Estimates for ideal, clean interfaces

[ML-estimated r2SCAN+rVV10] Ti₂GaC (0001) (P6₃/mmc) on top of CaSnO₃ (011̄2) (R3̄) (remark: this method failed a lab check: work of separation): ideal work of separation = 3.25 J/m²
[ML-estimated r2SCAN+rVV10] LaRh (010) (Cmcm) on top of B₁₃C₂ (0001) (R3̄m): ideal work of separation = 3.06 J/m²
[ML-estimated r2SCAN+rVV10] Sn (100) (I4₁/amd) on top of CdS (110) (F4̄3m) (remark: this method failed a lab check: work of separation): ideal work of separation = 0.6 J/m²
[ML-estimated r2SCAN+rVV10] LaB₆ (111) (Pm3̄m) on top of Li₂Te (111) (Fm3̄m) (remark: this method failed a lab check: work of separation): ideal work of separation = 0.53 J/m²
[ML-estimated r2SCAN+rVV10] CuInS₂ (110) (I4̄2d) on top of BiFeO₃ (112̄0) (R3c): ideal work of separation = 1.28 J/m²
[ML-estimated r2SCAN+rVV10] I4/mmm In(001) on Pnnm FeSe2(001) (remark: this method failed a lab check: work of separation): ideal work of separation = 1.28 J/m²
[ML-estimated r2SCAN+rVV10] RuO₂ (110) (P4₂/mnm) on top of Ni₃N (112̄1) (P6₃22): ideal work of separation = 2.54 J/m²
[ML-estimated r2SCAN+rVV10] HfIr₃ (110) (Pm3̄m) on top of Bi₂SiO₅ (100) (Cmc2₁) (remark: this method failed a lab check: work of separation): ideal work of separation = 3.44 J/m²
[ML-estimated r2SCAN+rVV10] P63/mcm Y5Si3(10-10) on R-3m PdCoO2(01-12): ideal work of separation = 3.33 J/m²
[ML-estimated r2SCAN+rVV10] Zn₂V₂O₇ (110) (C2/m) on top of SrS₂ (112) (I4/mcm): ideal work of separation = 0.86 J/m²
[ML-estimated r2SCAN+rVV10] La₂O₂Se (0001) (P3̄m1) on top of TiS₃ (001) (P2₁/m): ideal work of separation = 0.5 J/m²
[ML-estimated r2SCAN+rVV10] Co (101̄1) (P6₃/mmc) on top of Ta₅N₆ (0001) (P6₃/mcm): ideal work of separation = 2.96 J/m²
[ML-estimated r2SCAN+rVV10] R-3m TlSbTe2(0001) on F-43m BN(111)B: ideal work of separation = 0.54 J/m²
[ML-estimated r2SCAN+rVV10] Ba (110)/rutile-type OsO₂ (110) (remark: this method has passed no lab check, and failed one on pairs that react): ideal work of separation = 2.85 J/m²
[ML-estimated r2SCAN+rVV10] Nb₃Sn (111) (Pm3̄n) on top of MgPd (100) (Pm3̄m): ideal work of separation = 3.52 J/m²
[ML-estimated r2SCAN+rVV10] Pnma Nb2C(011) on P63/mmc Ti3SiC2(0001): ideal work of separation = 3.54 J/m²
[ML-estimated r2SCAN+rVV10] Cu₂MgSiS₄ (010) (Pmn2₁) on top of CaO (100) (Fm3̄m): ideal work of separation = 0.41 J/m²
[ML-estimated r2SCAN+rVV10] HfRu (110) (Pm3̄m) on top of NbIr₃ (110) (Pm3̄m): ideal work of separation = 5.22 J/m²
[ML-estimated r2SCAN+rVV10] Ac (111) (Fm3̄m) on top of Mo₃Te₄ (011̄2) (R3̄): ideal work of separation = 1.7 J/m²
[ML-estimated r2SCAN+rVV10] KCl (110) (Fm3̄m) on top of Bi₂S₃ (100) (Pnma): ideal work of separation = 0.26 J/m²
[ML-estimated r2SCAN+rVV10] Nb₃Ge (100) (Pm3̄n) on top of AgScO₂ (011̄2) (R3̄m) (remark: this method failed a lab check: work of separation): ideal work of separation = 2.35 J/m²
[ML-estimated r2SCAN+rVV10] MnIr (101) (P4/mmm) on top of Y₂C (0001) (R3̄m): ideal work of separation = 3.13 J/m²
[ML-estimated r2SCAN+rVV10] Pca21 HfO2(110) on P63mc CuI(11-20): ideal work of separation = 0.61 J/m²
[ML-estimated r2SCAN+rVV10] LaMg₃ (110) (Fm3̄m) on top of BaAgP (101̄0) (P6₃/mmc) (remark: this method failed a lab check: work of separation): ideal work of separation = 1.2 J/m²
[ML-estimated r2SCAN+rVV10] Mo₂N (101) (I4₁/amd) on top of ZrSi₂ (010) (Cmcm): ideal work of separation = 4.93 J/m²
[ML-estimated r2SCAN+rVV10] Pt₂Si (101) (I4/mmm) on top of AuSn (101̄0) (P6₃/mmc): ideal work of separation = 1.74 J/m²
[ML-estimated r2SCAN+rVV10] PdTe (0001) (P6₃/mmc) on top of TaSe₃ (101̄) (P2₁/m): ideal work of separation = 0.7 J/m²
[ML-estimated r2SCAN+rVV10] R-3m RbHoSe2(0001) on Fm-3m Na2Se(111): ideal work of separation = 0.5 J/m²
[ML-estimated r2SCAN+rVV10] AlB₂ (101̄1) (P6/mmm) on top of MgRh₂O₄ (110) (Fd3̄m) (remark: this method failed a lab check: work of separation): ideal work of separation = 4.1 J/m²
[ML-estimated r2SCAN+rVV10] K₂MgH₄ (001) (I4/mmm) on top of BaSrTi₂O₆ (110) (I4mm) [perovskite (100)]: ideal work of separation = 1.71 J/m²
[ML-estimated r2SCAN+rVV10] P63/mmc Ti(0001) on I4/mmm SnF4(001) (remark: this method failed a lab check: work of separation): ideal work of separation = 4.71 J/m²
[ML-estimated r2SCAN+rVV10] Co₂Si (001) (Pnma) on top of SrO (100) (Fm3̄m) (remark: this method failed a lab check: work of separation): ideal work of separation = 1.41 J/m²